Machine-learning estimates for materials that may not exist (not first-principles results).

[ML-r²SCAN+rVV10] LuBr(OH)₂ homobilayer (parent space group 62) (remark: this method failed a lab check): interfacial work of separation = 0.747 J m⁻²
[ML-r²SCAN+rVV10] HgGeTe₃ in bilayer form (remark: this method failed a lab check): interfacial work of separation = 0.312 J m⁻²
[ML-r²SCAN+rVV10] CuBiGe₂S₆ in bilayer form (remark: this method failed a lab check): interfacial work of separation = 0.295 J m⁻²
[ML-r²SCAN+rVV10] YSb₂S₄Cl in bilayer form (remark: this method failed a lab check): interfacial work of separation = 0.344 J m⁻²
[ML-r²SCAN+rVV10] CaTiBr₆ in bilayer form (remark: this method failed a lab check): interfacial work of separation = 0.209 J m⁻²
[ML-r²SCAN+rVV10] Cu₃Te₂O₆Br₂ in bilayer form (remark: this method failed a lab check): interfacial work of separation = 0.272 J m⁻²
[ML-r²SCAN+rVV10] LiTaCl₆ in bilayer form (remark: this method failed a lab check): interfacial work of separation = 0.212 J m⁻²
[ML-r²SCAN+rVV10] Cl bilayer (remark: this method failed a lab check): interfacial work of separation = 0.248 J m⁻²
[ML-r²SCAN+rVV10] GeI₂ in bilayer form (remark: this method failed a lab check): interfacial work of separation = 0.202 J m⁻²
[ML-r²SCAN+rVV10] NaW₂O₂Br₆ in bilayer form (remark: this method failed a lab check): interfacial work of separation = 0.242 J m⁻²
[ML-r²SCAN+rVV10] bilayer CoPtTe4 (remark: this method failed a lab check): interfacial work of separation = 0.720 J m⁻²
[ML-r²SCAN+rVV10] SrBi₂Te₂Se₂ in bilayer form (remark: this method failed a lab check): interfacial work of separation = 0.286 J m⁻²